Machine-learning estimates, not calculations

wurtzite BeO [P63mc], Cu-F pair (Cu_Be–F_O) / ML-estimated HSE06 / pair binding energy (positive = bound) for Cu_Be^{1+} + F_O^{1+} -> (Cu_Be–F_O)^{2+} -0.36 eV
Ge-I, As-Co pair (As_Ge–Co_i) / ML-estimated HSE06 (remark: shallow levels aren't counted) / double donor level (2+/1+) above Ev 0.59 eV
anatase (TiO2), Ge-Si pair (Ge_Ti–Si_Ti) / ML-predicted HSE06 / pair binding energy (positive = bound) for Ge_Ti^{0} + Si_Ti^{1+} -> (Ge_Ti–Si_Ti)^{1+} 0.18 eV
monoclinic ZrO2 [P21/c], S-W pair (S_O–W_Zr) / estimated HSE06 (remark: shallow levels aren't counted) / transition level (4+/2+) above Ev 1.5 eV
diamond cubic Si [Fd-3m], Mg on Si's site next to interstitial Li / estimated HSE06 (remark: shallow levels aren't counted) / donor level (1+/0) above Ev 0.12 eV
diamond (C), Au substitutional complexed with a Mn substitutional / ML-HSE06 / pair binding energy (positive = bound) for neutral defects 5.87 eV
hexagonal AlN [P63mc], interstitial Mo (Mo_i) diffusion, wurtzite, +1 charge state / ML-estimated r2SCAN / migration barrier 1.96 eV
hexagonal SiC [P63mc], interstitial Ti (Ti_i) diffusion, 4H, neutral / ML-predicted HSE06 / migration barrier 2.67 eV
monoclinic HfO2 [P21/c], As-Ba pair (As_Hf–Ba_Hf) / ML-HSE06 / pair binding energy (positive = bound) for neutral defects 3.21 eV
hexagonal La2O3 [P-3m1], Ca-Be pair (Ca_La–Be_i) / ML-predicted HSE06 / pair binding energy (positive = bound) for Ca_La^{1-} + Be_i^{0} -> (Ca_La–Be_i)^{1-} 0.19 eV
InGaZnO4 [P2/m], As on Zn's site next to a vacancy of In, an ordered alloy / surrogate HSE06 / pair binding energy (positive = bound) for As_Zn^{3+} + V_In^{1-} -> (As_Zn–V_In)^{2+} 1.5 eV
bixbyite In2O3, defect pair of In-site Sn and a vanadium interstitial / ML-estimated HSE06 / pair binding energy (positive = bound) for Sn_In^{1+} + vanadium_i^{2+} -> (Sn_In–vanadium_i)^{3+} -0.72 eV
α-Al2O3 [R-3c], B-C pair (B_Al–C_O) / ML-predicted HSE06 / pair binding energy (positive = bound) for Fermi energy at the valence band edge 1.63 eV
zinc-blende InP [F-43m], Be-S pair (Be_In–S_P) / ML-HSE06 / pair binding energy (positive = bound) for Be_In^{1-} + S_P^{1+} -> (Be_In–S_P)^{0} 0.43 eV
alpha-quartz SiO2 [P3221], Zn on Si's site next to interstitial F / surrogate HSE06 (remark: shallow levels aren't counted) / double acceptor level (1-/2-) above Ev 3.67 eV
tetragonal SrTiO3, C-Fe pair (C_O–Fe_Sr) / ML-HSE06 / pair binding energy (positive = bound) for C_O^{6+} + Fe_Sr^{1+} -> (C_O–Fe_Sr)^{7+} 0.56 eV
wurtzite GaN [P63mc], Ge-Sb pair (Ge_Ga–Sb_Ga) / surrogate HSE06 / pair binding energy (positive = bound) for Fermi energy at the conduction band edge -0.43 eV
cubic ZnS [F-43m], interstitial Ti (Ti_i) diffusion, zinc-blende, +2 charge state / ML-HSE06 / migration barrier 1.17 eV
cubic BN [F-43m], interstitial Sr (Sr_i) diffusion, zinc-blende, +2 charge state / ML-predicted r2SCAN / migration barrier 2.16 eV
β-Si3N4, Al-Fe pair (Al_Si–Fe_Si) / ML-HSE06 (remark: shallow levels aren't counted) / triple acceptor level (2-/3-) below Ec 1.21 eV
zircon-type ZrSiO4, defect pair of Si-site Y and a vanadium interstitial / estimated HSE06 (remark: shallow levels aren't counted) / donor level (1+/0) above Ev 4.06 eV
cassiterite (SnO2), Mn-Si pair (Mn_Sn–Si_Sn) / estimated HSE06 / pair binding energy (positive = bound) for Mn_Sn^{1-} + Si_Sn^{0} -> (Mn_Sn–Si_Sn)^{1-} 0.17 eV
3C-GaP, Ti-H pair (Ti_Ga–H_i) / ML-predicted HSE06 / pair binding energy (positive = bound) for Ti_Ga^{1+} + H_i^{1-} -> (Ti_Ga–H_i)^{0} 1.19 eV
wurtzite ZnO [P63mc], As-Cl pair (As_O–Cl_O) / ML-HSE06 (remark: shallow levels aren't counted) / double donor level (2+/1+) above Ev 0.58 eV
alpha-SnO, Al-F pair (Al_Sn–F_i) / estimated HSE06 / pair binding energy (positive = bound) for Fermi energy at mid-gap 0.6 eV
tetragonal HfSiO4 [I41/amd], interstitial Ar (Ar_i) diffusion, zircon-type, neutral / ML-predicted r2SCAN / migration barrier 0.15 eV
zinc-blende GaAs, Be-Ti pair (Be_Ga–Ti_Ga) / ML-estimated HSE06 (remark: shallow levels aren't counted) / acceptor ionization energy (0/1-) 0.94 eV